Output of a DFT surrogate for known or invented materials (not first-principles results)

Calculations on a-Ga₇₆As₂₄ (at.%) with an ML model of a learned potential yield a density (d) of 4.80 g/cm^3.
With ML-r2SCAN, we obtain for Na₃Nb₃Se₁₁ (space group Pn-3) a formation energy from the elements of -0.91 eV per atom.